compound; space group; theory; cohesive energy [eV/atom]
Mg5NiPt4; P4/mmm; ML-r2SCAN; 4.30
CaGaTe2; Cm, no. 8; ML-r2SCAN+rVV10; 3.56
CuGaSrZn; R3m, no. 160; ML-r2SCAN; 2.81
C3Ca8N2Zn; P-3m1, no. 164; ML-r2SCAN; 3.96
Ca6Ga2Ru; P-62m, no. 189; ML-r2SCAN; 2.92
Ca5F10I6Rb6; C2/m, no. 12; ML-r2SCAN+rVV10; 4.25
CrF2SeSn; P4/mmm, no. 123; ML-r2SCAN; 3.82
Cu3Rh2Si3; R3m, no. 160; ML-r2SCAN; 4.91
Ir2RuSc4; R-3m, no. 166; ML-r2SCAN; 6.05
C16Hf8NbW4Y3; P63/mmc, no. 194; ML-r2SCAN; 7.73
RuAuAl; P4/nmm; ML-r2SCAN; 4.94
Be8Cs6O11; P-1, no. 2; ML-r2SCAN; 4.99
CuS6V2; C2/m, no. 12; ML-r2SCAN+rVV10; 4.29
Cs3S6VZn2; C2/c, no. 15; ML-r2SCAN; 3.46
GaGe3N5; P-6m2, no. 187; ML-r2SCAN; 4.36
IrLa2RuZn; P4/mmm, no. 123; ML-r2SCAN; 5.02